{"formula": "Ta2Nb4In24Au3", "sg": "P-1", "xc": "ML-r2SCAN", "shear modulus μ [GPa]": 38.0}
{"formula": "junction between Mg0.5Hg0.5S and In0.25Al0.75As0.4375Sb0.5625 (substrate: Si0.25Ge0.75(001))", "xc": "ML-HSE06 + spin-orbit coupling", "remark": "this method failed a lab check", "conduction band offset ΔEc (positive if lower in Hg0.5Mg0.5S) [eV]": 0.74}